The (10-1) face of Al5Ga4P3O20 [C2/m, #12] was studied in ML-r2SCAN, where its surface energy equals 0.99 J/m².
Rh2HfGa [Fm-3m] was studied in ML-r2SCAN, where its shear modulus equals 39.7 GPa.
W22C23 [Cmmm, #65] was studied in ML-r2SCAN, where its predicted band gap equals 0.00 eV.
Within ML-r2SCAN with HSE06 band edges, YC2 deposited on Si(100), with interfacial As (remark: this method failed a lab check) is found to have an electron barrier of 0.23 eV.